# Surrogate-model predictions for materials that may not exist (not first-principles results)

the a-SiO2/a-HfO2 interface with In–V oxide interlayer (cation ratio 50:50) was studied in ML-r2SCAN meta-GGA (remark: a learned potential made the glass; this method failed a lab check; the HfO2 is largely crystalline), where its Vth shift equals -0.144 V.
Within ML-r2SCAN meta-GGA, a-SiO2/BeO_x/a-HfO2 (10.9×10¹⁴ Be atoms/cm² in the interlayer) (remark: a learned potential made the glass; this method failed a lab check; the HfO2 is largely crystalline) is found to have a Vth shift of 0.054 V.
a stack with B oxide between amorphous SiO2 and amorphous HfO2 was studied in ML-r2SCAN meta-GGA (remark: a learned potential made the glass; this method failed a lab check; the HfO2 is largely crystalline), where its Vth shift equals -0.140 V.
the a-SiO2/a-HfO2 interface with Li–Ge oxide interlayer (cation ratio 75:25) was studied in ML-r2SCAN meta-GGA (remark: a learned potential made the glass; this method failed a lab check; the HfO2 is largely crystalline), where its Vth shift equals -0.713 V.
a-SiO2/BO_x/a-HfO2 (10.9×10¹⁴ B atoms/cm² in the interlayer) was studied in ML-r2SCAN meta-GGA (remark: a learned potential made the glass; this method failed a lab check; the HfO2 is largely crystalline), where its Vth shift equals -0.140 V.
the a-SiO2/a-HfO2 interface with Dy–Mo oxide interlayer (cation ratio 75:25) was studied in ML-r2SCAN meta-GGA (remark: a learned potential made the glass; this method failed a lab check; the HfO2 is largely crystalline), where its Vth shift equals -0.290 V.
the a-SiO2/a-HfO2 interface with P–Ga oxide interlayer (cation ratio 75:25) was studied in ML-r2SCAN meta-GGA (remark: a learned potential made the glass; this method failed a lab check; the HfO2 is largely crystalline), where its Vth shift equals -0.298 V.
the a-SiO2/a-HfO2 interface with B–Po oxide interlayer (cation ratio 75:25) was studied in ML-r2SCAN meta-GGA (remark: a learned potential made the glass; this method failed a lab check; the HfO2 is largely crystalline), where its Vth shift equals -0.756 V.
Within ML-r2SCAN meta-GGA, the a-SiO2/a-HfO2 interface with B–Hf oxide interlayer (cation ratio 75:25) (remark: a learned potential made the glass; this method failed a lab check; the HfO2 is largely crystalline) is found to have a Vth shift of -0.170 V.
the a-SiO2/a-HfO2 interface with La–Gd oxide interlayer (cation ratio 75:25) was studied in ML-r2SCAN meta-GGA (remark: a learned potential made the glass; this method failed a lab check; the HfO2 is largely crystalline), where its Vth shift equals -0.608 V.
Within ML-r2SCAN meta-GGA, the a-SiO2/a-HfO2 interface with Gd–Ba oxide interlayer (cation ratio 75:25) (remark: a learned potential made the glass; this method failed a lab check; the HfO2 is largely crystalline) is found to have a Vth shift of -0.748 V.
Within ML-r2SCAN meta-GGA, the a-SiO2/a-HfO2 interface with Pa–Li oxide interlayer (cation ratio 75:25) (remark: a learned potential made the glass; this method failed a lab check; the HfO2 is largely crystalline) is found to have a Vth shift of -0.410 V.